Estimates for ideal, clean interfaces

Task: estimate the surrogate r²SCAN+rVV10 result for hexagonal Nb4AlC3(0001) grown on orthorhombic Ca2Ga2O5(110) (remark: this method failed a lab check: work of separation).
Answer: work of separation 1.81 J/m²

Q: What does surrogate r²SCAN+rVV10 give for zircon-type TaBO4(110) grown on monoclinic Al2O3(100)?
A: The work of separation is 0.9 J/m².

Q: What does surrogate r²SCAN+rVV10 give for L12 ScRh3(100) grown on hexagonal ScB2(11-20)?
A: The work of separation is 4.88 J/m².

Q: What does surrogate r²SCAN+rVV10 give for the Sc(0001)–SrSnO3(001) interface (remark: this method failed a lab check: a work of adhesion's change between two substrates)?
A: The work of separation is 5.17 J/m².

Q: What does surrogate r²SCAN+rVV10 give for P6/mmm AlB2(10-11) on P4/nmm TaMoN(001)?
A: The work of separation is 1.49 J/m².

Q: What does surrogate r²SCAN+rVV10 give for tetragonal ZnSnAs2(101) grown on cubic CuI(110)?
A: The work of separation is 0.46 J/m².

Q: What does surrogate r²SCAN+rVV10 give for cubic Laves phase LuIr2(100) grown on orthorhombic Sr2Si(001) (remark: this method failed a lab check: work of separation)?
A: The work of separation is 2.63 J/m².

Task: estimate the surrogate r²SCAN+rVV10 result for tetragonal CaMoO4(001) grown on ReO3-type ScF3(100).
Answer: work of separation 0.83 J/m²

Task: estimate the surrogate r²SCAN+rVV10 result for orthorhombic VB(010) grown on orthorhombic BaI2(100) (remark: this method failed a lab check: work of separation).
Answer: work of separation 0.88 J/m²

Task: estimate the surrogate r²SCAN+rVV10 result for CrSi2-type NbGe2(0001) grown on body-centered cubic Li(110).
Answer: work of separation 1.91 J/m²

Q: What does surrogate r²SCAN+rVV10 give for Pa-3 PdSb2(110) on Fd-3m LaMg2(110)?
A: The work of separation is 2.81 J/m².

Q: What does surrogate r²SCAN+rVV10 give for P63/mmc Ru(0001) on P63/mmc MnAs(10-10)?
A: The work of separation is 2.82 J/m².

Task: estimate the surrogate r²SCAN+rVV10 result for 3C-Ag(111) grown on tetragonal Hf3Te2(001).
Answer: work of separation 0.79 J/m²

Q: What does surrogate r²SCAN+rVV10 give for tetragonal CuInSe2(103) grown on tetragonal InGaAs2(100) [zincblende (110)]?
A: The work of separation is 0.8 J/m².

Task: estimate the surrogate r²SCAN+rVV10 result for hexagonal YGa2(10-11) grown on tetragonal BaO2(110) (remark: this method failed a lab check: work of separation).
Answer: work of separation 0.8 J/m²

Q: What does surrogate r²SCAN+rVV10 give for tetragonal TiAl(001) grown on MgCu2-type ZrW2(111)?
A: The work of separation is 5.76 J/m².

Task: estimate the surrogate r²SCAN+rVV10 result for cubic TaC(100) grown on tetragonal Ba2ZrO4(001) (remark: this method failed a lab check: work of separation).
Answer: work of separation 0.85 J/m²

Task: estimate the surrogate r²SCAN+rVV10 result for tetragonal ZrH2(101) grown on 3C-Ag(111).
Answer: work of separation 1.83 J/m²

Task: estimate the surrogate r²SCAN+rVV10 result for the TiN(001)–C-terminated Ti3AlC(001) interface (remark: this method has passed no lab check, and failed one on pairs that react).
Answer: work of separation 3.04 J/m²

Task: estimate the surrogate r²SCAN+rVV10 result for cubic LaMg2(110) grown on rhombohedral RbHoO2(0001) (remark: this method failed a lab check: work of separation).
Answer: work of separation 0.25 J/m²

Q: What does surrogate r²SCAN+rVV10 give for face-centered cubic Au(111) grown on tetragonal BaS3(101) (remark: this method failed a lab check: work of separation)?
A: The work of separation is 0.86 J/m².

Q: What does surrogate r²SCAN+rVV10 give for Pm-3n Nb3Sn(110) on P-1 HfZrO4(001) [baddeleyite (001)] (remark: this method failed a lab check: work of separation)?
A: The work of separation is 2.41 J/m².

Task: estimate the surrogate r²SCAN+rVV10 result for monoclinic BaBiO3(111) grown on cubic CuI(110).
Answer: work of separation 0.78 J/m²

Q: What does surrogate r²SCAN+rVV10 give for tetragonal Mo2B(101) grown on cubic TiRu(110)?
A: The work of separation is 5.05 J/m².